Approximate values from a learned model for real and hypothetical materials.

ML-DFT-r2SCAN run on Y5HfV5As9Pd in P-6m2 (remark: without LO-TO splitting) finished: top optical phonon = 287 cm-1
ML-DFT-r2SCAN run on Zn2Te2PAs3 in C2 (remark: without LO-TO splitting) finished: top optical phonon = 336 cm-1
ML-DFT-r2SCAN run on Sc8CO3N3 in P2_1/m (remark: without LO-TO splitting) finished: top optical phonon = 614 cm-1
ML-r2SCAN+rVV10 run on AgMg2InTe4 in I-42m (remark: without LO-TO splitting) finished: top optical phonon = 252 cm-1
ML-r2SCANh run on Cd2Ti6O11N2 in R-3 (remark: without LO-TO splitting) finished: top optical phonon = 830 cm-1
ML-r2SCAN+rVV10 run on As2SbSe3 in P-3m1 (remark: without LO-TO splitting) finished: top optical phonon = 252 cm-1
ML-r2SCAN0 run on RbBaNbO4 in P2_12_12_1 (remark: without LO-TO splitting) finished: top optical phonon = 878 cm-1
ML-r2SCAN+rVV10 run on InSbSe3 in R3m (remark: without LO-TO splitting) finished: top optical phonon = 205 cm-1
ML-r2SCAN+U run on LiRuAsO4 in Pmmm (remark: without LO-TO splitting) finished: top optical phonon = 788 cm-1
ML-DFT-r2SCAN run on lithium tellurate in R-3c (remark: without LO-TO splitting) finished: top optical phonon = 771 cm-1
ML-r2SCAN+rVV10 run on strontium bismuth tantalum oxide in Cmc2_1 (remark: without LO-TO splitting) finished: top optical phonon = 928 cm-1
ML-DFT-r2SCAN run on trizirconium tetranitride in R-3m (remark: without LO-TO splitting) finished: top optical phonon = 696 cm-1
ML-r2SCAN+rVV10 run on SrGe2F6 in C2 (remark: without LO-TO splitting) finished: top optical phonon = 557 cm-1
ML-r2SCAN+rVV10 run on Li3Ca2NpS6 in C2/m (remark: without LO-TO splitting) finished: top optical phonon = 351 cm-1
ML-r2SCAN+U run on Ta2V4O9 in P4_2/nmc (remark: without LO-TO splitting) finished: top optical phonon = 747 cm-1
ML-DFT-r2SCAN run on Hf4Zr2Ge3O18 in Fmm2 (remark: without LO-TO splitting) finished: top optical phonon = 841 cm-1
ML-r2SCAN+rVV10 run on Na2PdSe2 in Immm (remark: without LO-TO splitting) finished: top optical phonon = 247 cm-1
ML-DFT-r2SCAN run on Ba2InUO6 in I4/m (remark: without LO-TO splitting) finished: top optical phonon = 717 cm-1
ML-DFT-r2SCAN run on Ca4Pb2Si2O11 in C2 (remark: without LO-TO splitting) finished: top optical phonon = 971 cm-1
ML-DFT-r2SCAN run on CaB2S4 in Cccm (remark: without LO-TO splitting) finished: top optical phonon = 783 cm-1
ML-r2SCAN+rVV10 run on La7H20C7N4O4 in Cmm2 (remark: without LO-TO splitting) finished: top optical phonon = 3332 cm-1
ML-r2SCAN+rVV10 run on BaIn2O4 in Pnma (remark: without LO-TO splitting) finished: top optical phonon = 583 cm-1
ML-DFT-r2SCAN run on K6Zn6As2Se9O3 in Immm (remark: without LO-TO splitting) finished: top optical phonon = 772 cm-1
ML-r2SCAN+U run on Fe9O10 in P-1 (remark: without LO-TO splitting) finished: top optical phonon = 551 cm-1
ML-r2SCAN+rVV10 run on CsYbI3 in Pnma (remark: without LO-TO splitting) finished: top optical phonon = 138 cm-1
ML-DFT-r2SCAN run on KZn2(AlO3)Br2 in R32 (remark: without LO-TO splitting) finished: top optical phonon = 855 cm-1
ML-DFT-HSE06 run on Zn3Hg3Te4S2 in I-42d (remark: without LO-TO splitting) finished: top optical phonon = 292 cm-1
ML-r2SCAN+U run on BaAs4O8 in Cm (remark: without LO-TO splitting) finished: top optical phonon = 855 cm-1
ML-DFT-r2SCAN run on AcCrO4Br in C2/m (remark: without LO-TO splitting) finished: top optical phonon = 976 cm-1
ML-DFT-r2SCAN run on YHfTaO6 in R3 (remark: without LO-TO splitting) finished: top optical phonon = 810 cm-1
ML-DFT-r2SCAN run on La7YAl6Ga2Au3 in P-3m1 (remark: without LO-TO splitting) finished: top optical phonon = 268 cm-1
ML-DFT-r2SCAN run on Ba3SiGe2O9 in P2_1/c (remark: without LO-TO splitting) finished: top optical phonon = 974 cm-1